Learned estimates of DFT results for materials that may not exist:

Compound  Theory  Remark  Ec − EF at the interface [eV]
InGaP2(001) with a TiTe overlayer  ML-r2SCAN with HSE06 band edges  this method failed a lab check  0.74
Si(111) with a MgIn overlayer  ML-r2SCAN with HSE06 band edges  this method failed a lab check  0.55
InGaAs2(110) with a Nb3Ga2 overlayer  ML-r2SCAN with HSE06 band edges  this method failed a lab check  -0.13
GaN(000-1) with a ReB2 overlayer  ML-r2SCAN with HSE06 band edges  this method failed a lab check  0.82
Ni2P on c-BN(110)  ML-r2SCAN with HSE06 band edges  this method failed a lab check  2.94
3C-SiC(110) with a Pt5Ga3 overlayer  ML-r2SCAN with HSE06 band edges  this method failed a lab check  0.67
InGaP2(110) with a Ni2In overlayer  ML-r2SCAN with HSE06 band edges  this method failed a lab check  0.89
SiGe(001) with a LaCu2 overlayer  ML-r2SCAN with HSE06 band edges  this method failed a lab check  0.37
6H-SiC(000-1) with a ScIn3 overlayer  ML-r2SCAN with HSE06 band edges  this method failed a lab check  1.46
YS on diamond(111)  ML-r2SCAN with HSE06 band edges  this method failed a lab check  4.24
Si(111) with a CaAu5 overlayer  ML-r2SCAN with HSE06 band edges  this method failed a lab check  0.61
AlGaN2(10-10) with a Pb overlayer  ML-r2SCAN with HSE06 band edges  this method failed a lab check  1.98